# Properties predicted by machine learning for possibly hypothetical materials

With ML-r2SCAN, we obtain for a (011)-oriented Ca3Au2P3 surface in Cmcm, no. 63 a surface energy of 0.7 J/m2.